Estimated by a model fitted to DFT

## cubic BN, Ga on the B sublattice and the Nb_B substitutional defect side by side
surrogate HSE06 results
remark: shallow levels aren't counted
thermodynamic charge transition level (+2/+1) from the valence band: 2.74 eV

## wurtzite GaN (P63mc), nearest-neighbor pair of niobium replacing a gallium atom and a Ge_Ga substitution
ML-estimated HSE06 results
binding energy (attraction positive) for Ge_Ga(+1) + Nb_Ga(+1) → Ge_Ga–Nb_Ga(+2): -0.38 eV